# Machine-learning estimates for known or invented materials

ML-DFT-r2SCAN run on CuIn2Ge2N5 (P1), neutral Cu vacancy, Cu-rich finished: formation energy = 0.7 eV
ML-DFT-HSE06 run on HgCd2SeS2 (Cmc21), Pd on Se's site (remark: further charges may be stable) finished: transition level above valence band (+1/0) = 0.5 eV
ML-DFT-r2SCAN run on Ru (P63/mmc), dilute Si solute finished: heat of solution from its element = -0.5 eV
ML-r2SCAN+rVV10 with HSE06 band edges run on tetragonal SnLa2Ge4Se10 (P42/mcm, no. 132), germanium-site vacancy (VGe), defect formation energy minimized over growth conditions (remark: further charges may be stable) finished: formation energy with Fermi level in mid gap = 0.8 eV
ML-DFT-r2SCAN run on orthorhombic Au3Pd5V22 (Pmm2, no. 25) finished: resistivity at 300 K = 148 μΩ cm
ML-DFT-r2SCAN run on amorphous SiO2/HfO2 with a mixed-oxide dipole layer (75% Sn, 25% Dy) (remark: a learned potential made the glass; this method failed a lab check; the HfO2 is largely crystalline) finished: threshold shift = -0.10 V
an ML model of the study of adsorption in HSE06+D4 (starting from r2SCAN's structures) run on orthorhombic InAcGe (Cmmm, no. 65), (131) slab finished: adsorption energy of H by HSE06+D4 = -0.4 eV
ML-r2SCAN+rVV10 run on amorphous Hf53As31Al16 oxide (remark: a learned potential made the glass) finished: density = 6.8 g/cm³